Learned estimates of DFT results for real and hypothetical materials (not first-principles results):

ML-HSE06 + SOC run on InₓGa₁₋ₓSb (x = 0.25)/InAs heterojunction grown on GaSb(001) (remark: this method failed a lab check) finished: hole barrier from the first layer into the second = 0.67 eV
ML-r²SCAN+rVV10 run on CaGe₃Se₄ in R3m, #160, Ge/Ca site exchange, charge: 0 finished: energy to exchange two nearby atoms = -0.06 eV
ML-r²SCAN run on Zr₆Pd₁₆Ga₇ in Fm3̄m, #225, neutral V_Zr defect, zirconium-rich environment finished: defect formation energy = 2.61 eV
ML-r²SCAN run on Cs₉PuTlSn₃F₂₆ in Immm, #71 finished: mean electron mass = 31 m_e
ML-r²SCAN with HSE06 band edges run on Ta₂Co deposited on InAlP₂(001) (remark: this method failed a lab check) finished: electron barrier = 1.10 eV
ML-r²SCAN run on Na2UMo2O10 in P-1, (011) surface finished: ionization energy = 7.66 eV
ML-r²SCAN run on ZnGa₆Sn in P4/mmm, #123 finished: phonon-limited resistivity at 300 K = 10.4 μΩ cm
ML-r²SCAN+rVV10 run on LiLuAl₂Te₃S in I4̄2m, #121 (remark: without LO-TO splitting) finished: top optical phonon = 457 cm-1